Properties predicted by machine learning for known or invented materials:

When AsS2(100) (P21) covered by Au(100) (Fm-3m) is calculated with ML-r2SCAN+rVV10 with HSE06 band edges (remark: this method failed a lab check), the n-type Schottky barrier is 0.75 eV.